Estimates for ideal, clean interfaces

crystal  theory  remark  work of separation [J/m²]
cubic YPt3(110)/orthorhombic SrNbO3(100)  surrogate r2SCAN+rVV10  -  3.91
cubic Cu(111)/cubic VTc(100)  surrogate r2SCAN+rVV10  -  3.68
Fm-3m Pt(111) on P-3m1 La2O2S(0001)  surrogate r2SCAN+rVV10  this method failed a lab check: work of separation  1.37
tetragonal La2BiO2(101)/trigonal Ta2C(10-10)  surrogate r2SCAN+rVV10  -  2.35
Ir(111)/OsO2(101)  surrogate r2SCAN+rVV10  this method has passed no lab check, and failed one on pairs that react  2.53
tetragonal HfSiS(001)/orthorhombic Co2Si(100)  surrogate r2SCAN+rVV10  -  2.44
P21/c Pd7Se2(001) on I-42d ZnSnP2(100)  surrogate r2SCAN+rVV10  this method failed a lab check: work of separation  2.29
orthorhombic ScGe(010)/cubic GaAs(110)  surrogate r2SCAN+rVV10  this method failed a lab check: work of separation  1.38
cubic ThRh3(111)/tetragonal HfH2(101)  surrogate r2SCAN+rVV10  -  3.1
hexagonal HfB2(10-11)/rhombohedral Ga2O3(10-11)  surrogate r2SCAN+rVV10  this method failed a lab check: work of separation  2.57
orthorhombic TaNi3(100)/cubic HoHg(111)  surrogate r2SCAN+rVV10  -  3.19
Imm2 Cu2SnTe3(121) on I4/mmm Sr4As2O(101)  surrogate r2SCAN+rVV10  this method failed a lab check: work of separation  0.97
cubic LuMg(110)/cubic BN(110)  surrogate r2SCAN+rVV10  this method failed a lab check: work of separation  1.91
Pb(001)/Sn-terminated CaSnO3(010)  surrogate r2SCAN+rVV10  this method failed a lab check: a work of adhesion's change between two substrates  0.83
P6/mmm TaB2(0001) on P-6m2 InSe(0001)  surrogate r2SCAN+rVV10  this method failed a lab check: work of separation  1.83
cubic FeCo(110)/tetragonal CuInS2(101)  surrogate r2SCAN+rVV10  this method failed a lab check: work of separation  2.12